Surrogate-model predictions

rutile (TiO2), P_Ti–N_i pair
functional: ML-HSE06
complex binding energy for (P_Ti-N_i)^{0} from P_Ti^{1+} + N_i^{1-} (positive means attraction): 0.61 eV

zinc-blende ZnSe (F-43m), O on Se's site next to Si on Zn's site
functional: estimated HSE06
complex binding energy for neutral pair from neutral constituents (positive means attraction): 0.71 eV